Estimates for ideal, clean interfaces

Compound & Theory & Remark & Work of separation [J/m²] \\
\hline
ThSe(100) deposited on VFeSb(100) & ML-predicted r²SCAN+rVV10 & this method failed a lab check: work of separation & 2.6 \\
Ce(111) on an AlF3(11−20) (rhombohedral trifluoride type) substrate & ML-predicted r²SCAN+rVV10 & this method failed a lab check: a work of adhesion's change between two substrates & 0.9 \\
SrPd2(100) deposited on Co2MnGe(100) & ML-predicted r²SCAN+rVV10 & - & 3.3 \\
FeCo(110) deposited on Ir2Si(100) & ML-predicted r²SCAN+rVV10 & - & 4.1 \\
CoAl(111) deposited on Cu3Al(021) & ML-predicted r²SCAN+rVV10 & - & 3.8 \\
TaRu(101) deposited on trigonal GeO2(10-11) & ML-predicted r²SCAN+rVV10 & this method failed a lab check: work of separation & 2.8 \\
F-43m AlP(110) on I-42d CuAlS2(101) & ML-predicted r²SCAN+rVV10 & - & 0.7 \\
ZrTe(11-20) deposited on MgBr2(0001) & ML-predicted r²SCAN+rVV10 & this method failed a lab check: work of separation & 0.2 \\
VN(100) deposited on BaWO4(001) & ML-predicted r²SCAN+rVV10 & this method failed a lab check: work of separation & 0.7 \\
TiAlN2(001) [rock salt (100)] deposited on TbTe(100) & ML-predicted r²SCAN+rVV10 & - & 1.1 \\
Nb3Se4(10-10) deposited on YN(100) & ML-predicted r²SCAN+rVV10 & this method failed a lab check: work of separation & 1.5 \\
Ti5Si3(10-10) deposited on PbSe(100) & ML-predicted r²SCAN+rVV10 & this method failed a lab check: work of separation & 2.4 \\
Cu(111) on Ca-ended CaZrO3(010) (orthorhombic perovskite structure) & ML-predicted r²SCAN+rVV10 & this method failed a lab check: a work of adhesion's change between two substrates & 1.1 \\
Ca(111) on a Ga2O3(100) (β-gallia structure) substrate & ML-predicted r²SCAN+rVV10 & this method failed a lab check: a work of adhesion's change between two substrates & 1.3 \\
WC(11-20) deposited on YH2(110) & ML-predicted r²SCAN+rVV10 & - & 3.6 \\
Al(001) on Mo-ended MoB2(0001) (rhombohedral MoB2 structure) & ML-predicted r²SCAN+rVV10 & this method has passed no lab check, and failed one on pairs that react & 4.4 \\
Mo(111) deposited on YNi2(111) & ML-predicted r²SCAN+rVV10 & - & 3.6 \\
CoAl(110) on an YB2(10−11) (aluminium diboride type) substrate & ML-predicted r²SCAN+rVV10 & this method has passed no lab check, and failed one on pairs that react & 3 \\
Fm-3m Cu(111) on R-3m RbLuSe2(10-14) & ML-predicted r²SCAN+rVV10 & this method failed a lab check: work of separation & 0.9 \\
R-3m CuInO2(01-12) on I41/amd ZrSiO4(100) & ML-predicted r²SCAN+rVV10 & - & 1.4 \\
V(110) on a TiSi(110) (FeB type) substrate & ML-predicted r²SCAN+rVV10 & this method has passed no lab check, and failed one on pairs that react & 4.1 \\
TiAl(110) deposited on tetragonal YSi2(001) & ML-predicted r²SCAN+rVV10 & - & 3.6 \\
RbSmO2(10-11) deposited on TlInTe2(110) & ML-predicted r²SCAN+rVV10 & - & 0.8 \\
Nb3S4(11-20) deposited on CdF2(111) & ML-predicted r²SCAN+rVV10 & this method failed a lab check: work of separation & 1.1 \\